ML estimates

| compound | space group | system | functional | surface energy [J/m²] |
|---|---|---|---|---|
| NbCs2OF5 | I4mm | (101) face | ML-DFT (r2SCAN) | 0.17 |